Machine-learning estimates, not calculations

ML-predicted r2SCAN+rVV10 predicts that Imma Zn2SnO4(010) [spinel (110)] on F-43m GaSb(110) has a work of separation of 1.27 J/m².
ML-predicted r2SCAN+rVV10 gives P6/mmm ScB2(10-11) on P4/mmm NbRu(111) a work of separation of 4.05 J/m².
ML-predicted r2SCAN+rVV10 gives NaLuS2 (10-14) covered by Ba2MgWO6 (100) a work of separation of 1.48 J/m².
ML-predicted r2SCAN+rVV10 gives InSb (110) covered by CdAs2O6 (10-11) a work of separation of 0.69 J/m².
ML-predicted r2SCAN+rVV10 gives the WO3 (010)–CuZn (110) interface (remark: this method failed a lab check: a work of adhesion's change between two substrates) a work of separation of 0.84 J/m².
ML-predicted r2SCAN+rVV10 predicts that P63/mmc Ta2GaC(0001) on I41/amd CaCrO4(110) (remark: this method failed a lab check: work of separation) has a work of separation of 2.7 J/m².
ML-predicted r2SCAN+rVV10 predicts that NdTe (100) covered by ScB2 (10-11) has a work of separation of 1.69 J/m².
ML-predicted r2SCAN+rVV10 predicts that BaGeF6 (11-20) covered by hexagonal Co (0001) (remark: this method failed a lab check: work of separation) has a work of separation of 0.4 J/m².